Estimates, from a fitted model

Columns: ML-estimated band gap [electron-volts]; ML-estimated melting temperature T_m [K]
Ga3.92In0.08Cu2Te7 1.1 1067
B0.4Ga0.6As 1.6 1347
Ba2O18V4W3 1.6 1618
BaGa1.92In0.08SiS6 (P1) 3.7 1328
Cs2IrBr3Cl3 1.5 700
Li9SbN2O4 3.4 1151
Zn0.9Mn0.1Te 2.3 1328
Na2Yb1.6Lu0.4SnS6 2.2 1371
Ge19In4K4 0.73 744
Rb0.2K0.8InTe3O8 (P-1) 3.9 1090
F 6.1 78.0
B14Ba6Cr4S33 2.0 1255
Zn0.09Fe1.91O3 2.2 1704
SrMg1.54Zn0.46N2 2.5 1562
Cu2ZnSn0.2Ge0.8S4 2.0 1287
Ca2O2S3Sb2 2.2 1197
CsLa2AgS4 (Cmcm) 2.5 1528
Ag0.02Cu0.48GePb1.75S4 1.6 1036
SrTa0.8Nb0.2NO2 2.1 1976
O4RuSe4Tb4 0.57 1778
O5SSi2SrZn 4.9 1464
Ge2In2NiP4 0.9 1001
Ga3STe2 (C2/m) 1.8 1109
La2SrIrO6 0.71 1992
AgCd2GaSe4 1.4 1224
AgBr2LiO6 3.9 541
BiGa4InSe9 1.8 1112
KTa3Te1.98W0.02O12 4.0 1468
In2FeS3.8Se0.2 1.4 1352
Ga0.36In0.64As0.28Sb0.72 0.32 887
Al0.01In0.99As 0.41 1170
Sc4Se7Sn 1.2 1578